These calculated values have been blurred a little, so none is exact

| crystal | symmetry | system | method | remark | result |
|---|---|---|---|---|---|
| monoclinic HfO2 | P21/c | first-neighbour pair formed by Ca substituting for Hf and N on the O sublattice | approximate HSE06 | - | distance of the +1/0 level below the conduction band 3.91 eV |
| alpha-quartz SiO2 | P3221 | complex of an As_Si substitution and a vacant silicon site | approximate HSE06 | As_Si–v_Si(-3) may not be converged; As_Si–v_Si(-5) can rearrange into a lower defect; the host may rearrange around As_Si–v_Si(-5); As_Si–v_Si(-5) may not be converged | transition level below conduction band (-3/-5) 0.89 eV |